Surrogate-model predictions for known or invented materials (not first-principles results)

Compound; Symmetry; Case; Method; Remark; Formation energy with Fermi level in mid gap [eV]
ZrGeO4; I41/a; Al on Ge's site, in the growth that favours it most; ML-r2SCAN with HSE06 band edges; further charges may be stable; -0.07
baghdadite (Ca3ZrSi2O9); -; substitutional vanadium on the zirconium site, growth conditions giving the lowest defect formation energy; ML-r2SCAN with HSE06 band edges; further charges may be stable; 0.65
Bi12SnO20; I23, #197; substitutional chromium on the bismuth site (Cr_Bi), growth conditions giving the lowest defect formation energy; ML-r2SCAN with HSE06 band edges; further charges may be stable; 1.63
BaGeO3; P212121; Mo on Ge's site, in the growth that favours it most; ML-r2SCAN with HSE06 band edges; further charges may be stable; 0.24
Lu2UO6; P212121, #19; lutetium-on-uranium antisite (Lu_U), growth conditions giving the lowest defect formation energy; ML-r2SCAN with HSE06 band edges; further charges may be stable; 2.95
ordered Cd0.25Zn0.75Se; P-4m2, #115; substitutional fluorine on the selenium site (F_Se), growth conditions giving the lowest defect formation energy; ML-r2SCAN+rVV10 with HSE06 band edges; further charges may be stable; 1.06
ZrSiO4; I41/amd, #141; substitutional chlorine on the oxygen site (Cl_O), growth conditions giving the lowest defect formation energy; ML-r2SCAN with HSE06 band edges; further charges may be stable; 1.97
ZnGa2Se4; Fd-3m; Zn vacancy, in the growth that favours it most; ML-r2SCAN with HSE06 band edges; further charges may be stable; 0.94
Tl2Ag2SnTe4; Fmm2; Te vacancy, in the growth that favours it most; ML-r2SCAN with HSE06 band edges; further charges may be stable; 1.02
BiRhSe; P213; O on Se's site, in the growth that favours it most; ML-r2SCAN with HSE06 band edges; further charges may be stable; 1.58
Ba2ZrO4; I4/mmm, #139; substitutional sodium on the barium site (Na_Ba), growth conditions giving the lowest defect formation energy; ML-r2SCAN with HSE06 band edges; further charges may be stable; 0.27
BaTiF6; Cmme, #67; interstitial barium (Ba_i), growth conditions giving the lowest defect formation energy; ML-r2SCAN with HSE06 band edges; further charges may be stable; -0.25